ML-r²SCAN+D3 gives amorphous Si15Se54Te31 (remark: a learned potential made the glass) an estimated energy gap excluding band tails of 1.4 eV.
ML-r²SCAN+rVV10 with HSE06 band edges gives Pd(001)/Y2SiO5(001) an electron injection barrier of 3.9 eV.
ML-r²SCAN predicts that Sr5Nb2O10 in #36 (remark: without LO-TO splitting) has a maximum zone-center phonon frequency (no LO-TO splitting) of 818 cm⁻¹.
ML-r²SCAN predicts that the (10-14) facet of MnCo14Ni7Ir2 in #160 has an E_surf of 2.5 J/m².
ML-r²SCAN with HSE06's shift gives Te0.52Ge0.27As0.21 glass (remark: a learned potential made the glass; this method failed a lab check) an estimated optical band gap (Tauc) of 0.6 eV.
ML-r²SCAN with HSE06 band edges gives substitutional O on the N site (O_N) in alpha-Ge3N4 (remark: further charges may be stable) a transition level ε(+1/0) measured from the VBM of 2.9 eV.
ML-r²SCAN gives LaPd2Ga2 in #129 an estimated VBM–CBM gap of 0.0 eV.
ML-r²SCAN predicts that a neutral O monovacancy (V_O) in SnAs2O7 in #4 (O-rich) has an energy of formation of 2.3 eV.